formula; case; functional; heat of solution from its element [eV]
bcc molybdenum; isolated Ta solute atom; ML-r2SCAN meta-GGA; -0.7